Estimates from a network trained on simulations for known or invented materials:

crystal, space group, functional, remark, result
monolayer PdS2 on Ag(100), -, ML-r2SCAN+rVV10 with HSE06 band edges, this method failed a lab check, electron barrier height 0.4 eV
a-(SiO₂)₀.₈₉(HfO₂)₀.₀₈(ZrO₂)₀.₀₃, -, ML-r2SCAN+rVV10, a learned potential made the glass, formation energy relative to the pure elements -3.0 eV per atom
monoclinic Zr₅Fe₂(100) surface, C2/c, an ML model of the study of adsorption in HSE06 (starting from r2SCAN's structures), -, ΔE_H* (HSE06) -1.1 eV
pyrite-type osmium diselenide(100) surface, -, ML-r2SCAN+rVV10, -, γ_surf 1.5 J m-2
monoclinic CsRbNa₂Li₂Cl₆, C2/m, ML-r2SCAN+rVV10, -, ΔH_f -2.1 eV per atom
Fe₃Si/BP (110), -, ML-r2SCAN meta-GGA, -, interfacial energy per unit area (γ_int) 2.6 J m-2
body-centered tetragonal In (001)/tetragonal BaCu₂O₂ (100) interface, -, ML-r2SCAN+rVV10, this method failed a lab check, interface separation energy 1.0 J m-2
CaF₂ (110) (fluorite structure) covered by Cd (0001), -, ML-r2SCAN+rVV10, this method failed a lab check, work of interfacial separation per unit area 0.4 J m-2